Estimates, from a fitted model

# ML-estimated elastic constant c12 [GPa]; ML-estimated formation enthalpy [eV/atom]; ML-estimated Debye temperature [K]; ML-estimated volume per atom [Å³]; ML-estimated bulk modulus [GPa]
CsKCl2 (cesium potassium chloride): 7.9 -2.28 180 34.9 17.1
intermetallic EuBi3 (Pm-3m, No. 221): 40.3 -0.58 130 31.1 43.5
K2MgC3Br16: 7.0 -0.62 120 31.5 8.9
Cs2SeBr6: 10.0 -1.08 130 34.1 14.1
Ag0.88Sb0.12 (silver antimonide): 77 -0.01 190 17.93 88
O7Sc2Ti2: 125 -3.56 660 11.09 195
intermetallic V0.8Cr0.2 (Im-3m, No. 229): 126 -0.03 400 13.38 168
DyFe2B2Cl: 81 -0.78 430 13.21 122
Tb2Ba2Ti3O11 (terbium barium titanium oxide): 110 -3.54 450 13.06 130
Na3CoF6: 30.2 -2.69 400 12.33 46.9
intermetallic VRu2Hg: 159 -0.04 290 14.79 207
Mg0.99Mn0.01H2O2 (P-3m1, No. 164): 42.2 -1.91 570 8.20 41.0
intermetallic DyTl3: 45.8 -0.33 140 25.5 54
intermetallic Sr14Ag9: 15.4 -0.22 160 36.0 23.1
SrCuAgAsF10: 30.6 -2.47 260 14.00 38.8
CsRbCl2: 7.9 -2.27 160 35.8 17.1
RbZnI3 (rubidium zinc iodide) (Pm-3m, No. 221): 9.0 -1.17 120 40.9 12.5
GaVO4 (gallium vanadium oxide) (P3121, No. 152): 27.4 -2.29 360 13.74 40.0
RbCd0.9Ca0.1F3 (rubidium cadmium calcium fluoride): 35.9 -2.77 300 16.98 56
intermetallic Pt0.4Rh1.6: 198 0.01 420 14.01 266
MnBi2O4 (manganese bismuth oxide): 44.5 -1.50 240 16.09 53
CsTaF6 (cesium tantalum fluoride) (P42/mcm, No. 132): 10.3 -3.43 140 18.28 12.9
intermetallic YbCu2.07Ga9.93: 46.5 -0.25 280 17.29 77